Surrogate-model predictions

[ML-estimated r2SCAN+rVV10] film of hexagonal Ru(0001) on hexagonal CaP(101̄0) (remark: this method failed a lab check: work of separation): work of separation = 2.77 J/m²
[ML-estimated r2SCAN+rVV10] film of cubic Cr₃Si(110) on cubic Li(110): work of separation = 2.35 J/m²
[ML-estimated r2SCAN+rVV10] Y(0001)/B-ended VB₂(0001) stack (remark: this method has passed no lab check, and failed one on pairs that react): work of separation = 4.74 J/m²
[ML-estimated r2SCAN+rVV10] film of cubic TiTc(100) on tetragonal Zr₃GeO₈(001) (remark: this method failed a lab check: work of separation): work of separation = 2.84 J/m²
[ML-estimated r2SCAN+rVV10] Ta(110)/V₂C(111) stack (remark: this method has passed no lab check, and failed one on pairs that react): work of separation = 4.5 J/m²
[ML-estimated r2SCAN+rVV10] film of hexagonal Pd₂Si(101̄0) on cubic GaN(110) (remark: this method failed a lab check: work of separation): work of separation = 2.28 J/m²
[ML-estimated r2SCAN+rVV10] Pm-3m NbIr3(111) on P6/mmm ScB2(10-11): work of separation = 3.99 J/m²
[ML-estimated r2SCAN+rVV10] film of orthorhombic HfTe₅(021) on cubic RhSi(110): work of separation = 0.97 J/m²
[ML-estimated r2SCAN+rVV10] film of orthorhombic HfSi(210) on W(100) (Pm3̄n): work of separation = 4.75 J/m²
[ML-estimated r2SCAN+rVV10] film of cubic Al(110) on cubic YZn(100): work of separation = 2.53 J/m²
[ML-estimated r2SCAN+rVV10] film of monoclinic HfS₃(001) on monoclinic TaON(100): work of separation = 0.35 J/m²
[ML-estimated r2SCAN+rVV10] film of hexagonal Ti₂AlC(0001) on cubic Nb₃Te(110): work of separation = 3.96 J/m²
[ML-estimated r2SCAN+rVV10] film of orthorhombic CaZrO₃(100) on cubic TiCoSb(110): work of separation = 2.2 J/m²
[ML-estimated r2SCAN+rVV10] film of cubic Mo₃Ga(110) on cubic ScPt(110): work of separation = 3.35 J/m²
[ML-estimated r2SCAN+rVV10] film of orthorhombic PtSi(101) on rhombohedral NaYS₂(0001) (remark: this method failed a lab check: work of separation): work of separation = 0.68 J/m²
[ML-estimated r2SCAN+rVV10] Ce(001)/Ti-ended Ti₂GaC(0001) stack (remark: this method has passed no lab check, and failed one on pairs that react): work of separation = 2.97 J/m²